ReLa₂O₅(310) slab (space group I4/m) by ML-r²SCAN+rVV10 => valence band maximum below the vacuum level 4.7 eV
amorphous Al-Hf-La-Nb-O (cation ratio Al:Hf:La:Nb = 73:12:9:6) by ML-r²SCAN with HSE06's shift (remark: a learned potential made the glass; this method failed a lab check) => predicted Tauc bandgap E_g 4.8 eV
YMnO2 (space group P63/mmc) by ML-HSE06 => static relative permittivity 14
Pd(111) on MoSi2(001) (molybdenum disilicide structure) by ML-r²SCAN+rVV10 (remark: this method failed a lab check) => separation work 4.6 J m⁻²
Sn₃Sc₇C₂(010) slab (space group Cmmm) by ML-r²SCAN => vacuum work function 3.7 eV
Zr3In on InGaP2(001) by ML-r²SCAN => interface energy per unit area -0.9 J m⁻²
cubic MgAl₂O₄(111)/cubic GaP(111)B interface by ML-r²SCAN+rVV10 (remark: this method failed a lab check) => ideal work of separation (W_sep) 2.6 J m⁻²
Pt₂Ir₆V (space group C2/m) by ML-r²SCAN => bulk modulus B_0 335 GPa
fcc Cu(110)/rhombohedral Ba₃As₂O₈(011̄2) interface, coincidence cell 2 by ML-r²SCAN+rVV10 (remark: this method failed a lab check) => ideal work of separation (W_sep) 0.8 J m⁻²
amorphous germanium-silicon-arsenic (69 at.% Ge, 22 at.% Si and 9 at.% As) by ML-r²SCAN+D3 (remark: a learned potential made the glass) => energy of formation -0.2 eV/atom
Pd(111) deposited on MoO₃(100) by ML-r²SCAN+rVV10 with HSE06 band edges => n-type Schottky barrier 0.4 eV
Cu2BeSnSe2S2 (space group Pmn21) by ML-HSE06 with spin-orbit coupling => predicted band gap 1.1 eV
Ca5Ge2As6 (space group Pbam) by ML-r²SCAN => intraband plasma frequency 0.6 eV
Pt(111) on TiO2(110) (rutile structure) by ML-r²SCAN+rVV10 (remark: this method failed a lab check) => separation work 0.9 J m⁻²
amorphous cobalt-zirconium-phosphorus (48 at.% Co, 6 at.% Zr and 46 at.% P) by ML-r²SCAN (remark: a learned potential made the glass; the modulus is about 15% above a fully relaxed glass's) => modulus of elasticity in tension 161 GPa
MnRhSbO6 (space group P-31c) by ML-HSE06 => predicted band gap 0.0 eV